Li2CrInW4O16 (Cc)
functional: ML-r²SCAN+U and HSE06
αe: 34 Å³ per formula unit

PbCaV2O7 (P-1)
functional: ML-HSE
αe: 19 Å³ per formula unit

ZnCdS2 (I-42d)
functional: ML-r²SCAN
αe: 13 Å³ per formula unit

Ba(BF4)2 (R-3m)
functional: ML-HSE
αe: 8 Å³ per formula unit

Cs2Pd3Se4 (Fmmm)
functional: ML-HSE
αe: 39 Å³ per formula unit

BiSc2PaO8 (Cmmm)
functional: ML-HSE
αe: 21 Å³ per formula unit

Sr3TiTeO8 (C2/m)
functional: ML-HSE
αe: 20 Å³ per formula unit

GaCrO3 (Pnma)
functional: ML-r²SCAN+U and HSE06
αe: 6.1 Å³ per formula unit

Sr6Li3Ce6Ho3Np2O34 (P3)
functional: ML-r²SCAN+U and HSE06
αe: 66 Å³ per formula unit

GdAl3Zn3B4As2O18 (P-1)
functional: ML-HSE
αe: 31 Å³ per formula unit

KTaFeSb3O10 (C2/m)
functional: ML-r²SCAN
αe: 30 Å³ per formula unit

Cs2BeGeS4 (I-4)
functional: ML-r²SCAN
αe: 26 Å³ per formula unit